Machine-learning estimates, not calculations

formula  functional  remark  work of separation [J/m²]
I4/mmm MoSi2(101) on P4/nmm ThOTe(001)  ML-estimated r²SCAN+rVV10  this method failed a lab check: work of separation  0.8
rutile IrO2(101)/hexagonal MgB2(10-11) stack  ML-estimated r²SCAN+rVV10  -  3.7
fcc Ag(110)/orthorhombic Rb2ZnCl4(001) stack  ML-estimated r²SCAN+rVV10  this method failed a lab check: work of separation  0.4
rock-salt NdS(100)/monoclinic TiO(20-1) stack  ML-estimated r²SCAN+rVV10  -  1.6
hexagonal ZrNi3(10-10)/CrB-type NiB(111) stack  ML-estimated r²SCAN+rVV10  -  4.1
phase III KNO3(11-20)/monoclinic Y2S3(10-1) stack  ML-estimated r²SCAN+rVV10  -  0.6
orthorhombic Zr2Se(110)/FeB-type ZrGe(001) stack  ML-estimated r²SCAN+rVV10  -  2.5
trigonal Sc2C(0001)/cubic BP(111)A stack  ML-estimated r²SCAN+rVV10  this method failed a lab check: work of separation  4.5
P4/mmm NbRu(101) on Fm-3m Th(111)  ML-estimated r²SCAN+rVV10  -  3.4
Cmcm Hf3AlN(001) on P63/mmc La(0001)  ML-estimated r²SCAN+rVV10  -  2.4
CsCl-type PrHg(111)/cubic LaRu2(111) stack  ML-estimated r²SCAN+rVV10  -  3.2
hexagonal TiB2(10-11)/tetragonal NbPd3(112) stack  ML-estimated r²SCAN+rVV10  -  3.6
trigonal Mg4Ta2O9(0001)/monoclinic Ga4GeO8(20-1) stack  ML-estimated r²SCAN+rVV10  -  0.8
cubic TiPtGe(110)/cubic CsPbF3(110) stack  ML-estimated r²SCAN+rVV10  -  1.3
hexagonal Co(0001)/orthorhombic PtGe(101) stack  ML-estimated r²SCAN+rVV10  -  3.3
orthorhombic ScSi(010)/tetragonal TiGa3(101) stack  ML-estimated r²SCAN+rVV10  -  2.1
orthorhombic Pd7Se4(010)/tetragonal CoPt(101) stack  ML-estimated r²SCAN+rVV10  -  2.5
fluorite CaF2(111)/orthorhombic SrCO3(100) stack  ML-estimated r²SCAN+rVV10  -  0.5
Zr(0001) coating on MnP-structured PtSi(011)  ML-estimated r²SCAN+rVV10  this method has passed no lab check, and failed one on pairs that react  4.1
fcc Ni(110)/pyrochlore Bi2Ru2O7(110) stack  ML-estimated r²SCAN+rVV10  -  2.4
tetragonal CoPt(100)/cubic La2Hf2O7(110) stack  ML-estimated r²SCAN+rVV10  this method failed a lab check: work of separation  1.3
cubic ZnSe2(100)/rhombohedral AgScO2(01-12) stack  ML-estimated r²SCAN+rVV10  -  0.6
I4/mmm RbAgO(101) on P63mc ZnO(11-20)  ML-estimated r²SCAN+rVV10  -  0.8
tetragonal TiAl(110)/cubic BaMoO3(100) stack  ML-estimated r²SCAN+rVV10  -  3.6
monoclinic Ni3Sn4(20-1)/fcc Al(110) stack  ML-estimated r²SCAN+rVV10  -  2.2
Pnnm PtGe2(010) on Fm-3m ScAs(100)  ML-estimated r²SCAN+rVV10  -  1.1
Pb(111) coating on calcium hexaboride-structured YB6(111)  ML-estimated r²SCAN+rVV10  this method has passed no lab check, and failed one on pairs that react  0.7
orthorhombic NiGe(001)/tetragonal MgH2(100) stack  ML-estimated r²SCAN+rVV10  this method failed a lab check: work of separation  1.2
In(101) coating on thortveitite-structured Y2Si2O7(110)  ML-estimated r²SCAN+rVV10  this method failed a lab check: a work of adhesion's change between two substrates  0.5
rhombohedral Pt3Te4(0001)/cubic YbHg(111) stack  ML-estimated r²SCAN+rVV10  -  1.4
wurtzite-stannite Cu2MgSiSe4(010)/wurtz-kesterite Ag2ZnSiS4(010) stack  ML-estimated r²SCAN+rVV10  -  0.7
rhombohedral HgIn(11-20)/cubic Fe3O4(100) stack  ML-estimated r²SCAN+rVV10  -  1.1